Machine-learning estimates, not calculations

the Fe(110)/V3Ge(111) interface was studied in surrogate r²SCAN+rVV10, where its ideal work of separation equals 4.41 J m⁻². Within surrogate r²SCAN+rVV10, the Mo2GaC(0001)/orthorhombic BaTiO3(100) interface (remark: this method failed a lab check: work of separation) is found to have an ideal work of separation of 2.69 J m⁻². the Ag(100)/Li(100) interface was studied in surrogate r²SCAN+rVV10, where its ideal work of separation equals 1.79 J m⁻². Within surrogate r²SCAN+rVV10, the Ti2AlN(0001)/Ti3AlN(100) interface is found to have an ideal work of separation of 3.79 J m⁻². the V3Ge(111)/Bi(0001) interface was studied in surrogate r²SCAN+rVV10, where its ideal work of separation equals 1.98 J m⁻². Y(0001) on In2O3(01−12) (corundum structure) was studied in surrogate r²SCAN+rVV10 (remark: this method failed a lab check: a work of adhesion's change between two substrates), where its ideal work of separation equals 5.27 J m⁻². the Nb2O5(100)/AlGaN2(100) [wurtzite (11-20)] interface was studied in surrogate r²SCAN+rVV10, where its ideal work of separation equals 2.54 J m⁻². P63/mmc Tm(10-10) on Cmcm Hf3AlN(010) was studied in surrogate r²SCAN+rVV10, where its ideal work of separation equals 3.2 J m⁻². Pm-3m MgPd(100) on Pmmn CuTe(001) was studied in surrogate r²SCAN+rVV10, where its ideal work of separation equals 1.35 J m⁻². Within surrogate r²SCAN+rVV10, the Hf(10-10)/KSmS2(10-14) interface (remark: this method failed a lab check: work of separation) is found to have an ideal work of separation of 1.5 J m⁻². Within surrogate r²SCAN+rVV10, the K(111)/CoSi2(111) interface is found to have an ideal work of separation of 1.24 J m⁻². R32 Ni3Se2(10-11) on R-3m KDyS2(10-14) was studied in surrogate r²SCAN+rVV10 (remark: this method failed a lab check: work of separation), where its ideal work of separation equals 0.91 J m⁻². Within surrogate r²SCAN+rVV10, the Pt2Ge(10-10)/TmIn3(110) interface is found to have an ideal work of separation of 3.04 J m⁻². Within surrogate r²SCAN+rVV10, the PdCu3(110)/GeS(001) interface (remark: this method failed a lab check: work of separation) is found to have an ideal work of separation of 1.55 J m⁻². Within surrogate r²SCAN+rVV10, R-3c AlF3(01-12) on Pnma Ca2Si(001) is found to have an ideal work of separation of 0.81 J m⁻². the LaRh2(110)/SrTa2O6(100) interface was studied in surrogate r²SCAN+rVV10 (remark: this method failed a lab check: work of separation), where its ideal work of separation equals 1.83 J m⁻². Within surrogate r²SCAN+rVV10, F-43m BeSe(110) on P42/mnm GeO2(110) is found to have an ideal work of separation of 0.44 J m⁻². the WSe2(0001)/AgCl(100) interface was studied in surrogate r²SCAN+rVV10, where its ideal work of separation equals 0.43 J m⁻². P63/mmc Tc(0001) on Pnma P2O5(100) was studied in surrogate r²SCAN+rVV10 (remark: this method failed a lab check: work of separation), where its ideal work of separation equals 0.45 J m⁻². the Zr(0001)/ZrSi(010) interface was studied in surrogate r²SCAN+rVV10, where its ideal work of separation equals 3.54 J m⁻². the TaB2(10-12)/SnF3(100) interface was studied in surrogate r²SCAN+rVV10 (remark: this method failed a lab check: work of separation), where its ideal work of separation equals 2.63 J m⁻². Fm-3m YH2(110) on Fd-3m NdMg2(100) was studied in surrogate r²SCAN+rVV10, where its ideal work of separation equals 1.59 J m⁻². the CuGaTe2(110)/KCl(100) interface was studied in surrogate r²SCAN+rVV10, where its ideal work of separation equals 0.2 J m⁻². Within surrogate r²SCAN+rVV10, the RuAl(100)/Mo3Al2C(100) interface is found to have an ideal work of separation of 6.58 J m⁻².